Surrogate-model predictions

monoclinic ZrO$_{2}$ (space group P2$_{1}$/c), pair made of Ba substituting for Zr and C substituting for Zr (Ba$_\text{Zr}$–C$_\text{Zr}$) by estimated HSE06 hybrid DFT -> pairing energy for (Ba$_\text{Zr}$–C$_\text{Zr}$)$^{×}$ from Ba$_\text{Zr}^{×}$ + C$_\text{Zr}^{×}$ (energy released on pairing) 2.19 eV